Surrogate-model predictions

surrogate r2SCAN+rVV10 gives Pd(110) grown on GdScO3(100) (remark: this method failed a lab check: work of separation) a work of interfacial separation of 1.95 J/m².
surrogate r2SCAN+rVV10 predicts that PrAlO3(01-12) grown on ZrSe3(001) has a work of interfacial separation of 0.71 J/m².
surrogate r2SCAN+rVV10 predicts that Ge(110) grown on MgTe2(110) has a work of interfacial separation of 1.17 J/m².
surrogate r2SCAN+rVV10 gives TiO2(112) [I4_1/amd] grown on LaN(100) a work of interfacial separation of 1.17 J/m².
surrogate r2SCAN+rVV10 predicts that LiZn(100) grown on Gd2BiO2(001) has a work of interfacial separation of 1.79 J/m².
surrogate r2SCAN+rVV10 gives ErMg(100) grown on AlAs(100) (remark: this method failed a lab check: work of separation) a work of interfacial separation of 2.68 J/m².
surrogate r2SCAN+rVV10 gives Co2MnGe(110) grown on InS(010) (remark: this method failed a lab check: work of separation) a work of interfacial separation of 1.79 J/m².
surrogate r2SCAN+rVV10 predicts that ZrS(001) grown on Mg2NF(001) (remark: this method failed a lab check: work of separation) has a work of interfacial separation of 0.65 J/m².